Surrogate-model predictions

{"compound": "argutite (GeO2)", "system": "complex of gallium on the germanium site and substitutional selenium on the oxygen sublattice", "method": "ML-estimated HSE06", "pair binding energy (Ga_Ge(0) + Se_O(+4) → Ga_Ge–Se_O(+4)) [eV]": 2.03}
{"compound": "cubic diamond (C)", "system": "Bi atom occupying a C site paired with a P atom occupying a C site", "method": "ML-predicted HSE06", "defect-pair binding energy for Bi_C(+1) + P_C(+1) → Bi_C–P_C(+2) [eV]": -2.95}
{"compound": "bulk hexagonal BN", "system": "1NN complex of the I_N substitutional defect with the Cl_N substitutional defect", "method": "ML-estimated HSE06", "energy lowering upon pairing, Cl_N(+2) + I_N(+2) → Cl_N–I_N(+4) [eV]": -2.33}
{"compound": "monoclinic ZrO2", "system": "Nb_Zr substitution next to a Co atom at an interstitial site", "method": "surrogate HSE06", "binding energy (Fermi level at the conduction band's bottom) [eV]": 0.28}
{"compound": "wurtzite GaN", "system": "complex of P substituting for N and Y replacing a Ga atom", "method": "ML-HSE06", "defect-pair binding energy for P_N(0) + Y_Ga(0) → P_N–Y_Ga(0) [eV]": -0.44}
{"compound": "zinc-blende SiC", "system": "C_Si substitutional defect and one Te atom in place of a host C atom on neighbouring sites", "method": "ML-HSE06", "binding energy for C_Si(0) + Te_C(+2) + e⁻ → C_Si–Te_C(+1) [eV]": 1.65}
{"compound": "bixbyite In2O3", "system": "nearest-neighbour configuration of one Se atom in place of a host O atom and the Ga_O substitutional defect", "method": "surrogate HSE06", "pair binding energy at total charge +7 [eV]": -1.49}
{"compound": "α-Al2O3", "system": "Ni interstitial directly beside Ca substituting for Al", "method": "estimated HSE06", "complex binding energy with E_F at mid-gap [eV]": 0.7}
{"compound": "polar orthorhombic HfO2", "system": "Ti_Hf substitutional defect next to a single Ta atom replacing Hf", "method": "ML-estimated HSE06", "binding energy (positive if they attract) (Ta_Hf(+1) + Ti_Hf(+2) → Ta_Hf–Ti_Hf(+3)) [eV]": -0.09}
{"compound": "α-Ge", "system": "complex of tin replacing a germanium atom and a carbon interstitial", "method": "ML-predicted HSE06", "complex binding energy for total charge 0 [eV]": 0.22}
{"compound": "α-quartz SiO2", "system": "Ag on Si's site next to interstitial Li", "method": "estimated HSE06", "reaction energy gain for Ag_Si(-3) + Li_i(+1) → Ag_Si–Li_i(-2) [eV]": 3.37}
{"compound": "CuAu-type InGaAs2", "system": "one La atom in place of a host Ga atom in the first coordination shell of one Mg atom in place of a host Ga atom, an ordered alloy", "method": "surrogate HSE06", "binding energy (positive if they attract) (La_Ga(0) + Mg_Ga(-1) + h⁺ → La_Ga–Mg_Ga(0)) [eV]": 0.05}
{"compound": "rutile SnO2", "system": "Hf substituting for Sn next to Cl at a site normally held by O", "method": "ML-estimated HSE06", "reaction energy gain for Cl_O(+1) + Hf_Sn(0) → Cl_O–Hf_Sn(+1) [eV]": 0.06}
{"compound": "silicon", "system": "Pd_Si-Cl_i pair", "method": "ML-predicted HSE06", "binding energy of the complex formed via Pd_Si(0) + Cl_i(+1) → Pd_Si–Cl_i(+1) [eV]": 0.98}
{"compound": "cubic Sc2O3", "space_group": "Ia-3", "system": "nearest-neighbor pair of substitutional Y on the Sc sublattice and a Mg atom occupying a Sc site", "method": "surrogate HSE06", "binding energy (positive if they attract) (Mg_Sc(0) + Y_Sc(0) → Mg_Sc–Y_Sc(0)) [eV]": 0.15}
{"compound": "cubic GaAs", "system": "Si_As-Y_Ga complex", "method": "ML-HSE06", "equilibrium binding energy at the conduction band's bottom [eV]": -0.12}
{"compound": "zinc-blende AlAs", "system": "Ge_Al-Mg_Al pair", "method": "ML-estimated HSE06", "binding energy of the pair in charge state 0 [eV]": 0.37}
{"compound": "2H-AlN", "system": "Ta at a site normally held by Al next to Sn on the Al sublattice", "method": "estimated HSE06", "binding energy with the Fermi level at the conduction band's bottom [eV]": 0.93}
{"compound": "beta-Ga2O3", "system": "substitutional I on the O sublattice paired with interstitial Mn", "method": "ML-predicted HSE06", "equilibrium binding energy at the conduction band's bottom [eV]": 0.04}
{"compound": "rhombohedral LaAlO3", "system": "In on the Al sublattice directly beside the Ga_Al substitutional defect", "method": "ML-predicted HSE06", "reaction energy gain for Ga_Al(+1) + In_Al(+1) → Ga_Al–In_Al(+2) [eV]": 0.13}
{"compound": "HfZrO4", "space_group": "Pc", "system": "In replacing a Hf atom paired with a Sr_Hf substitution, an ordered alloy", "method": "ML-estimated HSE06", "binding energy for E_F pinned at the host's own trapped hole's level [eV]": 0.2}
{"compound": "zinc-blende GaP", "system": "Fe at a site normally held by Ga and O on the P sublattice side by side", "method": "surrogate HSE06", "energy gain upon Fe_Ga(0) + O_P(+1) → Fe_Ga–O_P(+1) [eV]": 0.4}
{"compound": "A-type La2O3", "system": "Br on O's site next to C on O's site", "method": "ML-predicted HSE06", "neutral-state association energy [eV]": 2.36}
{"compound": "β-Si3N4", "system": "complex of carbon in place of one nitrogen atom and indium at a silicon site", "method": "ML-estimated HSE06", "binding energy associated with C_N(0) + In_Si(-1) → C_N–In_Si(-1) [eV]": -0.01}
{"compound": "2H-MoS2", "system": "Hf_Mo-O_S complex", "method": "surrogate HSE06", "stabilization energy of the pair in Hf_Mo(-2) + O_S(0) → Hf_Mo–O_S(-2) [eV]": 0.42}
{"compound": "2H-WS2", "space_group": "P63/mmc", "system": "nearest-neighbor pair of a vacancy on the W site and In at a W site", "method": "surrogate HSE06", "pair binding energy (In_W(-1) + v_W(0) → In_W–v_W(-1)) [eV]": 0.98}
{"compound": "fluorite CaF2", "system": "missing Ca atom beside Ga replacing a Ca atom", "method": "surrogate HSE06", "binding energy (positive if they attract) (Fermi level at mid-gap) [eV]": 1.03}
{"compound": "zinc-blende InP", "system": "Si on In's site next to interstitial Cr", "method": "ML-predicted HSE06", "complex binding energy, Si_In(+1) + Cr_i(+1) → Si_In–Cr_i(+2) [eV]": -0.2}
{"compound": "wurtzite BeO", "space_group": "P63mc", "system": "Se on O's site next to interstitial C", "method": "ML-HSE06", "binding energy (positive if they attract) (between neutral defects) [eV]": 0.98}
{"compound": "zinc-blende SiGe", "space_group": "F-43m", "system": "1NN complex of one P atom in place of a host Ge atom with an extra Cr atom between lattice sites, an ordered alloy", "method": "ML-HSE06", "charge-conserving binding energy for P_Ge(+1) + Cr_i(0) + e⁻ → P_Ge–Cr_i(0) [eV]": 0.4}
{"compound": "zinc-blende BAs", "system": "W_B substitution next to Y replacing a B atom", "method": "ML-estimated HSE06", "binding energy for E_F pinned at the conduction band's bottom [eV]": 0.22}